Task: estimate the ML-r²SCAN+rVV10 result for the (021) surface of Ag2SrHgTe3S (space group Cm).
Answer: surface formation energy 0.40 J/m²

Task: estimate the ML-r²SCAN result for amorphous SiO2/HfO2 with an oxide layer of 75% Gd and 25% Be (remark: a learned potential made the glass; this method failed a lab check; the HfO2 is largely crystalline).
Answer: threshold voltage shift ΔVth -0.352 V

Task: estimate the ML-r²SCAN+rVV10 result for amorphous Sn0.69Zn0.22Ge0.09O1.78 (remark: a learned potential made the glass).
Answer: ΔEf -1.71 eV/atom

Task: estimate the ML-r²SCAN result for monoclinic K3BN2 (space group P21/c, #14).
Answer: electronic contribution to the dielectric constant 3.06

Q: What does ML-r²SCAN+rVV10 give for the Ag(111)–S-terminated Ti2SC(0001) (211 MAX type) interface (remark: this method failed a lab check)?
A: The work of separation W_sep is 1.49 J/m².

Task: estimate the ML model of a dielectric-dependent hybrid+SOC result for the LaInS3/PbZrO3 heterojunction (substrate: BiScO3(001)) (remark: this method failed a lab check).
Answer: hole barrier from LaInS3 into PbZrO3 -0.67 eV

Q: What does ML-r²SCAN give for hexagonal RhAl6Si2 (space group P-62m, #189)?
A: The E_form is -0.24 eV/atom.

Q: What does ML-HSE give for Ba2YNbO6 (space group R-3)?
A: The predicted VBM–CBM gap is 4.56 eV.

Q: What does ML-HSE give for interstitial O in Hf2Si6PbO18 (space group C2/c) (remark: further charges may be stable)?
A: The (0/+) level relative to the valence band maximum is 1.42 eV.

Q: What does ML-r²SCAN give for tetragonal Mg2NiIr3Si4 (space group P-4m2, #115)?
A: The predicted VBM–CBM gap is 0.00 eV.

Q: What does ML-GGA-PBEsol give for tetragonal Nb4Pt5 (space group I4/mmm, #139)?
A: The bulk resistivity at room temperature is 34.2 μΩ-cm.

Q: What does ML-r²SCAN+rVV10 with HSE06 band edges give for a Fe(110)/orthorhombic BaTiO3(010) stack (remark: this method failed a lab check)?
A: The Schottky barrier to the conduction band is 0.18 eV.